Output of a DFT surrogate:

With ML-r²SCAN, we obtain for BaPt [Cmcm] an unscreened plasma energy of the conduction electrons of 1.43 eV.
With ML-r²SCAN, we obtain for Sc3IO [Cmcm] an unscreened plasma energy of the conduction electrons of 2.15 eV.
With ML-r²SCAN, we obtain for AuTa₂O₄ [Imm2] an unscreened plasma energy of the conduction electrons of 2.83 eV.
With ML-r²SCAN, we obtain for CaIn [Ibam] an unscreened plasma energy of the conduction electrons of 4.15 eV.